Crystal, Functional, Remark, E [GPa]
amorphous Si97Ni3 oxide, ML-r2SCAN+rVV10, a learned potential made the glass, 68
amorphous silicon zinc boron oxide (Si₀.₆₂Zn₀.₂₃B₀.₁₅O₁.₆₉₅), ML-r2SCAN+rVV10, a learned potential made the glass, 55
"a-Al–Y–Hf–O (15.8 at.% Al, 15.8 at.% Y, 6.9 at.% Hf and 61.4 at.% O)", ML-r2SCAN+rVV10, a learned potential made the glass, 129
"Co-Fe-Ta-Nb metallic glass (29 at.% Fe, 16 at.% Ta and 13 at.% Nb, balance Co)", ML-r2SCAN, a learned potential made the glass; the modulus is about 15% above a fully relaxed glass's, 154
amorphous tin silicon indium zinc oxide (Sn₀.₄₄Si₀.₂₄In₀.₂Zn₀.₁₂O₁.₇₈), ML-r2SCAN+rVV10, a learned potential made the glass, 103
a-SiC₀.₇₈₆ (2.310 g/cc), ML-r2SCAN+rVV10, a learned potential made the glass, 168
amorphous Ni53Ta37Zr10 oxide, ML-r2SCAN+rVV10, a learned potential made the glass, 106
"a-Si₀.₃₁₈B₀.₄₃₅N₀.₂₄₇:H (15 at.% H, 2.419 g/cc)", ML-r2SCAN+rVV10, a learned potential made the glass, 176
amorphous Sn oxide, ML-r2SCAN+rVV10, a learned potential made the glass, 128
amorphous aluminum silicon boron oxide (Al₀.₃₈Si₀.₃₄B₀.₂₈O₁.₆₇), ML-r2SCAN+rVV10, a learned potential made the glass, 68
"a-Ge-Se-Sb (34 at.% Se and 15 at.% Sb, balance Ge)", ML-r2SCAN+rVV10, a learned potential made the glass, 40
amorphous silicon boron lithium oxide (Si₀.₅₅B₀.₃₃Li₀.₁₂O₁.₆₅₅), ML-r2SCAN+rVV10, a learned potential made the glass, 50
a-B₃N₂ (3.126 g/cc), ML-r2SCAN+rVV10, a learned potential made the glass, 586
amorphous Ti59La41 oxide, ML-r2SCAN+rVV10, a learned potential made the glass, 99
amorphous Al42Si41Y17 oxide, ML-r2SCAN+rVV10, a learned potential made the glass, 98
amorphous Zn41Hf32Mg27 oxide, ML-r2SCAN+rVV10, a learned potential made the glass, 117